{"compound": "AgZnInS3", "space_group": "Cm", "system": "Li on Zn's site", "method": "ML-DFT-HSE06", "remark": "further charges may be stable", "(0/-) thermodynamic transition level above the valence band edge [eV]": 0.1}
{"compound": "CaZrF6", "space_group": "R-3m", "system": "O on F's site", "method": "ML-r²SCAN with HSE06 band edges", "remark": "further charges may be stable", "(0/-) thermodynamic transition level above the valence band edge [eV]": 4.0}